ML-r2SCAN+rVV10 predicts that an orthorhombic Ge2ON2(010)/enargite-type copper selenophosphate (010) junction (remark: this method failed a lab check) has a work of separation of 0.89 J/m². ML-r2SCAN+rVV10 gives P21/c Sr2B2O5(001) on Pm-3m Cu3Au(110), fit 2 (remark: this method failed a lab check) a work of separation of 1.24 J/m². ML-r2SCAN+rVV10 gives P-4m2 AlGaAs2(112) [zincblende (110)] on P213 ZrOS(110) (remark: this method failed a lab check) a work of separation of 1.23 J/m². ML-r2SCAN+rVV10 gives a rhombohedral antimony telluride (0001)/monoclinic indium tantalate (010) junction (remark: this method failed a lab check) a work of separation of 0.39 J/m². ML-r2SCAN+rVV10 predicts that a matlockite-type lead fluorobromide (001)/trigonal lithium hexafluorozirconate (10-10) junction (remark: this method failed a lab check) has a work of separation of 0.20 J/m². ML-r2SCAN+rVV10 predicts that a cubic AuZn(110)/hexagonal magnesium(0001) junction (remark: this method failed a lab check) has a work of separation of 1.92 J/m². ML-r2SCAN+rVV10 predicts that a rhombohedral gallium fluoride (11-20)/zircon-type yttrium orthovanadate (110) junction (remark: this method failed a lab check) has a work of separation of 1.64 J/m². ML-r2SCAN+rVV10 gives a cubic thorium(IV) phosphide (110)/cubic strontium titanate (110) junction (remark: this method failed a lab check) a work of separation of 1.71 J/m². ML-r2SCAN+rVV10 gives Pm-3m SrHg(110) on P63/mcm Ti5Si3(10-10) (remark: this method failed a lab check) a work of separation of 2.10 J/m². ML-r2SCAN+rVV10 gives R-3c Fe2O3(01-12) on C2/c GdNbO4(010) (remark: this method failed a lab check) a work of separation of 1.79 J/m². ML-r2SCAN+rVV10 gives an orthorhombic SRO(010)/orthorhombic AlGaN2(100) [wurtzite (11-20)] junction (remark: this method failed a lab check) a work of separation of 3.59 J/m². ML-r2SCAN+rVV10 predicts that a bcc tungsten(110)/cubic rubidium fluoride (100) junction (remark: this method failed a lab check) has a work of separation of 0.50 J/m².